Estimated by a model fitted to DFT

At the ML-predicted HSE06 hybrid DFT level, the B–N complex (B_Al–N_O) in α-aluminum oxide (space group R-3c) (remark: shallow levels aren't counted) shows a transition level below conduction band (+1/0) of 6.14 eV.
At the ML-estimated HSE06 hybrid DFT level, the S–Fe complex (S_O–Fe_i) in baddeleyite-type hafnia (remark: shallow levels aren't counted) shows a transition level below conduction band (+1/0) of 2.12 eV.